Estimates, from a fitted model

For each compound: ML-estimated Debye temperature [K]; ML-estimated shear modulus [GPa]
RuS$_4$Sr$_2$: 269, 24
GaN2: 701, 140
NiPSr: 322, 40
SiCW: 571, 190
Cd2TeS: 178, 16
Ir$_{0.58}$Rh$_{0.36}$Se$_{1.94}$S$_{0.06}$: 239, 45
GdGePt$_3$: 228, 58
Ca$_2$InNi$_2$: 275, 28
Cr$_{1.97}$Fe$_{0.03}$GeC (No. 194): 474, 80
GeO: 380, 33
B$_4$ErNb: 769, 210
Mg4Rh: 352, 31
Ba$_6$Bi$_6$Dy: 137, 17
CaO$_9$Sn$_2$: 369, 32
CrSi7H6O4F: 382, 18
NbNi$_2$Si: 297, 68
BS$_6$Zr$_3$: 339, 38
BaPdSb: 196, 22
AsBeV: 442, 67
La$_{2.92}$Tb$_{0.08}$Ni$_2$B$_2$O$_{2.9}$: 349, 58
BOs$_2$: 425, 180
F: 157, 3.5
LaPd$_{0.21}$Ni$_{0.63}$Bi$_{2.04}$: 187, 28
Re$_2$W$_4$Yb$_8$: 157, 28